Estimated by a model fitted to DFT

formula	symmetry	system	theory	result
periclase (MgO)	-	defect pair of interstitial Ni and a Cl atom occupying an O lattice site	ML-HSE	pairing energy for (Cl(O)-Niᵢ)⁺² from Cl(O)⁺¹ + Niᵢ⁺¹ (energy cost of separating the pair) -0.37 eV
hexagonal BN	-	defect pair of interstitial K and a Be atom occupying a B lattice site	ML-HSE	pairing energy for (Be(B)-Kᵢ)⁺¹ from Be(B)⁰ + Kᵢ⁺¹ (energy cost of separating the pair) 1.08 eV
A-La₂O₃	-	defect pair of an Y atom occupying a La lattice site and a C atom occupying an O lattice site	ML-predicted HSE	pairing energy for (C(O)-Y(La))⁺⁶ from C(O)⁺⁶ + Y(La)⁰ (energy cost of separating the pair) 0.58 eV
wurtzite AlN	P6₃mc, #186	defect pair of the Al self-interstitial and an Y atom occupying an Al lattice site	estimated HSE	pairing energy for (Y(Al)-Alᵢ)⁻¹ from Y(Al)⁰ + Alᵢ⁻¹ (energy cost of separating the pair) 0.88 eV
zinc-blende InP	F-43m	Zr on In's site next to interstitial Cr	ML-estimated HSE	pairing energy for neutral pair from neutral constituents (energy cost of separating the pair) 0.22 eV
beta-Si₃N₄	-	defect pair of a Hf atom occupying a Si lattice site and a Fe atom occupying a Si lattice site	ML-HSE	pairing energy for (Fe(Si)-Hf(Si))⁰ from Fe(Si)⁰ + Hf(Si)⁰ (energy cost of separating the pair) 0.32 eV
α-Al₂O₃	-	defect pair of a La atom occupying an Al lattice site and a K atom occupying an Al lattice site	ML-predicted HSE	pairing energy for (K(Al)-La(Al))⁺¹ from K(Al)⁰ + La(Al)⁺¹ (energy cost of separating the pair) 1.16 eV
zinc-blende ZnSe	F-43m	F on Se's site next to Re on Zn's site	ML-estimated HSE	pairing energy for neutral pair from neutral constituents (energy cost of separating the pair) 1.17 eV